ML estimates for materials that may not exist:

MnAs2F8 [C2/m] by ML-r2SCAN+U+rVV10 => K/μ 2.45
Hf₇O₁₅Sr [#2] by ML-r²SCAN => K/μ 2.10
Fe12H34Cl2N4O2P2Co [P-1] by ML-r2SCAN+rVV10 => K/μ 2.11
AgAu₂Ge₂NaRa₂Se₈ [#5] by ML-r2SCAN+rVV10 => K/μ 2.60
C₂La₂Se [#15] by ML-r²SCAN => K/μ 2.19
Y6Mn4Fe3Co4P6 [P-4m2] by ML-r²SCAN => K/μ 1.55
Mg₃SbSe₂ [#15] by ML-r²SCAN => K/μ 2.28
Ge₈IrNiPa₂ [#156] by ML-r²SCAN => K/μ 2.04